Estimated by a model fitted to DFT

Formula  Symmetry  System  Theory  Result
InP  -  pair made of a N-for-P substitution and a Hf-for-In substitution  ML-DFT-HSE06  association energy (positive = bound) for (Hf_In-N_P)• from Hf_In• + N_P× 0.05 eV
sphalerite (ZnS)  -  pair made of an O-for-S substitution and an Ag-for-Zn substitution  ML-DFT-HSE06  association energy (positive = bound) for neutral pair from neutral constituents 0.57 eV
α-SnO  P4/nmm  P on Sn's site next to interstitial F  ML-DFT-HSE06  association energy (positive = bound) for (P_Sn-Fᵢ)× from P_Sn• + Fᵢ′ 0.58 eV
ZnTe  -  pair made of an Y-for-Zn substitution and a N-for-Te substitution  estimated DFT-HSE06  association energy (positive = bound) for n-type limit, EF = Ec 0.64 eV
GaSb  -  pair made of a N interstitial defect and a Cu interstitial defect  estimated DFT-HSE06  association energy (positive = bound) for neutral pair from neutral constituents 1.43 eV
ZnGaInO₄  P2/m, monoclinic  pair made of an Y-for-Ga substitution and an Y-for-Ga substitution, an ordered alloy  ML-predicted DFT-HSE06  association energy (positive = bound) for (Y_Ga-Y_Ga)• from Y_Ga× + Y_Ga• 0.08 eV
4H-SiC  -  pair made of a Sc-for-Si substitution and an O-for-C substitution  surrogate DFT-HSE06  association energy (positive = bound) for (O_C-Sc_Si)′ from O_C× + Sc_Si′ 1.57 eV
diamond cubic Si  Fd-3m  interstitial Cu next to interstitial Mn  ML-DFT-HSE06  association energy (positive = bound) for p-type limit, EF = Ev -0.31 eV
diamond-cubic Ge  Fd-3m  vacancy of Ge next to interstitial Cl  surrogate DFT-HSE06  association energy (positive = bound) for neutral pair from neutral constituents 2.54 eV
wurtzite GaN  P63mc  K on Ga's site next to Se on N's site  ML-predicted DFT-HSE06  association energy (positive = bound) for (K_Ga-Se_N)′ from K_Ga′′ + Se_N• 1.11 eV
Si₂N₂O  Cmc2₁, orthorhombic  pair made of a Te-for-O substitution and a Mn-for-Si substitution  ML-predicted DFT-HSE06  association energy (positive = bound) for (Mn_Si-Te_O)• from Mn_Si× + Te_O• 1.93 eV
C-type Y₂O₃  -  pair made of a Ti-for-Y substitution and a C-for-Y substitution  surrogate DFT-HSE06  association energy (positive = bound) for EF = Ev + Eg/2 0.8 eV
GaAs  -  pair made of a Be interstitial defect and an Y-for-Ga substitution  ML-DFT-HSE06  association energy (positive = bound) for (Y_Ga-Beᵢ)× from Y_Ga× + Beᵢ× 0.27 eV
GaP  -  pair made of a Co interstitial defect and a Cl interstitial defect  surrogate DFT-HSE06  association energy (positive = bound) for neutral pair from neutral constituents 1.54 eV
zircon-type HfSiO₄  -  pair made of the Si vacancy and an As-for-Hf substitution  ML-DFT-HSE06  association energy (positive = bound) for EF = Ev + Eg/2 2.41 eV
monoclinic HfO₂  -  pair made of a Te-for-O substitution and a Ni-for-Hf substitution  ML-predicted DFT-HSE06  association energy (positive = bound) for (Ni_Hf-Te_O)′′′ from Ni_Hf′′′ + Te_O× 1.68 eV